Estimates, from a fitted model

For each compound: ML-estimated fundamental band gap [eV]; ML-estimated Debye temperature Θ_D [K]; ML-estimated enthalpy of formation ΔH_f [eV/atom]
KFeAs2O7 [P2_1/c], 2.37, 382, -1.67
Zn3Cd4GaPS7, 2.38, 273, -0.80
Cs5NdI8, 4.30, 104, -1.77
SnH5CCl1.2Br1.8N2, 2.89, 176, -0.44
CsCuB5O9, 3.21, 381, -2.43
HP3O8, 7.92, 406, -2.16
Sr5Mg2AgP5, 1.68, 312, -1.11
Al0.56In0.03Ga0.41N0.85P0.15, 3.73, 683, -1.09
CsHfCuS3 [Cmcm], 1.63, 222, -1.47
KNbN2 [R-3m], 2.15, 382, -0.89
K0.9Na2.1SmAs2S8, 2.29, 218, -1.00
K2Ga3TlSe6, 2.05, 173, -0.94
Si0.78Sn0.22, 0.80, 426, 0.02
Cd1.9Zn0.1P3I, 1.83, 228, -0.32
Te0.75S0.25, 0.83, 157, -0.01
Rb1.96Cs0.04WBr6 [Fm-3m], 1.42, 119, -1.30
KYO2, 6.05, 463, -3.09
LaMg3P3, 1.12, 398, -1.06
H1.92F0.08, 13.10, 160, -0.04
GaSO2F3, 6.43, 292, -2.08
Zn5.62AlSn0.38O8, 3.28, 455, -2.07
Ca2GeS4, 2.96, 313, -1.60
Al0.21Ga0.79As, 1.69, 347, -0.46
AlBS3, 3.61, 397, -0.91